Compound, Space group, Case, Functional, Remark, Result
Cs3RbNa2As2, P3m1, -, ML-r2SCAN+rVV10, -, electron effective mass m* 0.199 m₀
Si(111)–MgIn interface, -, -, ML-r2SCAN with HSE06 band edges, this method failed a lab check, n-type Schottky barrier height 0.55 eV
"HfO2(010) (Pbca) covered by t-HfO2(001), fit 2", -, -, ML-r2SCAN+rVV10, this method failed a lab check, work of separation 3.78 J/m2
Pt14ZnBi, P4/mmm, -, ML-r²SCAN, -, unscreened plasma frequency 3.84 eV
Co3NiP2(10-11), P-62m, -, ML-r²SCAN, -, work function 4.66 eV
YAlO3(100)/Hf(0001) interface, -, -, ML-r2SCAN+rVV10, this method failed a lab check, work of separation 2.14 J/m2
amorphous Ti46Pb38Cu16 oxide, -, -, ML-r²SCAN, a learned potential made the glass, low-frequency dielectric constant 24.7
CoVO4, P-1, "oxygen vacancy diffusion, ion charge: -2, path: the easiest", ML-r2SCAN on a learned potential's paths, -, diffusion barrier 0.91 eV
"ZnCdSe (Zn fraction 0.3125)/ZnMgSe (Zn fraction 0.5), (001) orientation, at the in-plane lattice constant of ZnS0.3125Te0.6875", -, -, ML-HSE06 + SOC, this method failed a lab check, conduction-band edge of the second layer above that of the first layer 0.82 eV
AlF3(01−12)/Sr(111) interface, -, -, ML-r2SCAN+rVV10, this method failed a lab check, work of separation 1.19 J/m2
"melt-quenched amorphous silicon phosphorus lanthanum oxide (P/(Si+P+La) = 0.06, La/(Si+P+La) = 0.04)", -, -, ML-r2SCAN+rVV10, a learned potential made the glass, ρ 2.40 g/cc
Ba2SrCa2Ge2N6, C2/c, -, ML-r²SCAN, without LO-TO splitting, highest optical phonon frequency at Γ 718 cm^-1